- hexagonal Y3Mn3Ni4Sn3Pd6 (P-6m2, No. 187): ML-r²SCAN lowest unscreened intraband plasma energy over electric-field directions 2.40 eV
- tetragonal Ca2OSe (P4/nmm, No. 129): ML-r²SCAN vibrational free energy F_vib at T = 50 K 41.0 meV atom⁻¹
- tetragonal Sr2Fe4GeSb3 (P-4m2, No. 115): ML-r²SCAN transverse speed of sound 2.27 km/s
- ZnCr8Ni56Sn7 (R3m): ML-r²SCAN K/G 2.17
- rhombohedral V35Ti36FeAl36 (R-3m, No. 166): ML-r²SCAN magnetic polarization J 0.011 T
- monoclinic CuAu5Ga4 (C2/m, No. 12): ML-r²SCAN reflectance R(λ_dip) 64.9 %
- orthorhombic Mg3RhSe (Cmcm, No. 63): ML-r²SCAN transverse speed of sound 2.41 km/s
- tetragonal Cs3HgH5 (I4/mcm, No. 140): ML-r2SCAN with spin–orbit coupling valence-band spin-splitting coefficient α 0.0000 eV Å